ML estimates for known or invented materials (not calculations)

We ran ML-r²SCAN+rVV10 with HSE06 band edges on Hg on Ga's site in Ga4SbAs3 (P-43m) (in the growth that favours it most) (remark: further charges may be stable) and found that its formation energy for EF in the middle of the band gap is 0.78 eV.
When Li replacing Ca (Li_Ca) in WTiCaO₆ (P312, no. 149) (in the growth environment that most promotes this defect) is calculated with ML-r²SCAN with HSE06 band edges (remark: further charges may be stable), the formation energy for EF in the middle of the band gap is 1.05 eV.
We ran an ML model of the study of a defect (r²SCAN, against HSE06's band edges) on Hf replacing Ta (Hf_Ta) in lutetium orthotantalate (LuTaO₄) (P2/c, no. 13) (remark: further charges may be stable) and found that its ΔHf of the defect at EF = E_VBM + Eg/2 in its most favorable growth limit is -0.33 eV.
We ran an ML model of the study of a defect (r²SCAN, against HSE06's band edges) on interstitial Ar (Arᵢ) in magnesium zirconium trioxide (MgZrO₃) (R3c, no. 161) (remark: further charges may be stable) and found that its ΔHf of the defect at EF = E_VBM + Eg/2 in its most favorable growth limit is 6.70 eV.
We ran ML-r²SCAN with HSE06 band edges on S on O's site in Li4UO5 (I4/m) (in the growth that favours it most) (remark: further charges may be stable) and found that its formation energy for EF in the middle of the band gap is 1.74 eV.
When Ge replacing P (Ge_P) in Sr₃P₁₄ (P2₁/c, no. 14) (in the growth environment that most promotes this defect) is calculated with ML-r²SCAN with HSE06 band edges (remark: further charges may be stable), the formation energy for EF in the middle of the band gap is 0.69 eV.
We ran an ML model of the study of a defect (r²SCAN+rVV10, against HSE06's band edges) on Au replacing In (Au_In) in InCdPSe (R3m, no. 160) (remark: further charges may be stable) and found that its ΔHf of the defect at EF = E_VBM + Eg/2 in its most favorable growth limit is 2.38 eV.
When a Cd-on-Cu antisite (Cd_Cu) in copper cadmium germanium selenide (Cu₂CdGeSe₄) (I4̄2m, no. 121) (in the growth environment that most promotes this defect) is calculated with ML-r²SCAN with HSE06 band edges (remark: further charges may be stable), the formation energy for EF in the middle of the band gap is 0.28 eV.